Approximate values from a learned model for real and hypothetical materials (not calculations)

Formula	Symmetry	Functional	Result
IrAg<sub>6</sub>Cr<sub>5</sub>MnMg<sub>5</sub>	No. 166	ML-r2SCAN	intraband plasma frequency 3.35 eV
IrNi<sub>3</sub>Y<sub>2</sub>Si<sub>4</sub>	No. 115	ML-r2SCAN	intraband plasma frequency 4.16 eV
Ag<sub>2</sub>Ba<sub>4</sub>Ge	No. 166	ML-r2SCAN	intraband plasma frequency 2.00 eV
PbMg<sub>2</sub>Ca<sub>2</sub>	No. 15	ML-r2SCAN	intraband plasma frequency 2.69 eV
PuPaRb<sub>2</sub>Se<sub>4</sub>	No. 10	ML-r²SCAN+rVV10	intraband plasma frequency 0.81 eV
Ga<sub>5</sub>Ru<sub>3</sub>Sc<sub>2</sub>	No. 72	ML-r2SCAN	intraband plasma frequency 2.02 eV
tungsten monoboride	No. 194	ML-r2SCAN	intraband plasma frequency 6.86 eV
PdRh<sub>7</sub>	No. 225	ML-r2SCAN	Drude plasma frequency calculated with r2SCAN 8.39 eV
AuZr<sub>2</sub>Ta<sub>8</sub>	No. 12	ML-r2SCAN	intraband plasma frequency 3.65 eV
Hg<sub>7</sub>GaTa<sub>8</sub>Y<sub>16</sub>C<sub>8</sub>	No. 160	ML-r2SCAN	intraband plasma frequency 1.82 eV
CaTaIn	Pnma	ML-r2SCAN	intraband plasma frequency 2.52 eV
HfLaSb<sub>2</sub>	No. 166	ML-r²SCAN+rVV10	intraband plasma frequency 4.09 eV
Al<sub>5</sub>Ti<sub>3</sub>	No. 123	ML-r2SCAN	intraband plasma frequency 3.63 eV
Co<sub>4</sub>GaInPr<sub>2</sub>	No. 15	ML-r2SCAN	intraband plasma frequency 1.86 eV
AgCu<sub>2</sub>Pd<sub>3</sub>Ni<sub>2</sub>	No. 115	ML-r2SCAN	intraband plasma frequency 5.06 eV
Rh<sub>2</sub>Al<sub>9</sub>TaSc<sub>3</sub>Ca	No. 123	ML-r2SCAN	intraband plasma frequency 3.35 eV
LaGaSiIr<sub>2</sub>	No. 143	ML-r2SCAN	intraband plasma frequency 3.42 eV
PbMg<sub>3</sub>Hf<sub>4</sub>C<sub>5</sub>	No. 166	ML-r²SCAN+rVV10	intraband plasma frequency 3.83 eV
Ni<sub>2</sub>Fe<sub>3</sub>TaB<sub>6</sub>	No. 59	ML-r2SCAN	intraband plasma frequency 2.05 eV
MgZrIr2	Fm-3m	ML-r2SCAN	intraband plasma frequency 2.07 eV
Ca2Ni7GaSb3	I-4m2	ML-r2SCAN	intraband plasma frequency 3.18 eV
ZnFeY<sub>2</sub>	No. 123	ML-r2SCAN	intraband plasma frequency 3.96 eV
Au<sub>7</sub>CuGaCa<sub>2</sub>S	No. 8	ML-r2SCAN	intraband plasma frequency 3.80 eV
AlNi<sub>4</sub>Ge	No. 26	ML-r2SCAN	Drude plasma frequency calculated with r2SCAN 2.90 eV